* Ba₄P₂BrCl [C2/c]: ML-r2SCAN+rVV10 hole effective mass m_p* 5.6 m_0
* RbKEu2Bi2 [P4mm]: ML-r2SCAN+rVV10 hole effective mass m_p* 40 m_0
* AgMg23Mo7ReN32 [P1]: ML-r2SCAN hole effective mass m_p* 7.3 m_0
* CsLiEu2Sb2 [P3121]: ML-r2SCAN+rVV10 hole effective mass m_p* 21.1 m_0
* Rb₂NaYCl₆ [P2₁/c]: ML-r2SCAN+rVV10 hole effective mass m_p* 9.8 m_0
* CsLiPuO₃ [P2₁/m]: ML-r2SCAN hole effective mass m_p* 7.5 m_0
* Ga₃ZrO₆ [Pc]: ML-r2SCAN hole effective mass m_p* 3.3 m_0
* SrAuSnF7 [P-1]: ML-r2SCAN hole effective mass m_p* 9.6 m_0
* Rb₃LiBe₂H₈ [Pnma]: ML-r2SCAN hole effective mass m_p* 4.1 m_0
* Rb₂Mg₇Te₈ [P-4m2]: ML-r2SCAN hole effective mass m_p* 1.05 m_0
* K₃AuI₂ [P-3m1]: ML-r2SCAN, without spin-orbit coupling, averaged at 300 K, over all directions average hole effective mass 2.85 m_0
* Mg4SrO5 [I4]: ML-r2SCAN hole effective mass m_p* 2.03 m_0
* ZrFe₃Se₅ [Cmcm]: ML-r2SCAN+U hole effective mass m_p* 1.90 m_0
* BaCu₂O₃ [Immm]: ML-r2SCAN hole effective mass m_p* 0.95 m_0
* HfVO4 [P21/c]: ML-r2SCAN+U hole effective mass m_p* 5.5 m_0
* C₁₁H₁₁FN₂OTe [P-1]: ML-r2SCAN+rVV10 hole effective mass m_p* 5.4 m_0
* Zr₂CN₆O₁₈ [C2]: ML-r2SCAN+rVV10 hole effective mass m_p* 13.4 m_0
* V16Se15S [Fmm2]: ML-r2SCAN hole effective mass m_p* 5.8 m_0
* CeSn3Hg12S8F24 [P1]: ML-r2SCAN+rVV10 hole effective mass m_p* 4.7 m_0
* RbBaNpS₄ [C2/c]: ML-r2SCAN+rVV10 hole effective mass m_p* 3.5 m_0
* Rb₂BaP₂O₆ [R-3m]: ML-r2SCAN hole effective mass m_p* 1.61 m_0
* NaKTcH₉ [Pnma]: ML-r2SCAN hole effective mass m_p* 8.3 m_0
* Sr₆MnSc(BO₃)₆ [P-1]: ML-r2SCAN hole effective mass m_p* 15.9 m_0
* Bi₂(TeO₄)₃ [R-3]: ML-r2SCAN hole effective mass m_p* 4.3 m_0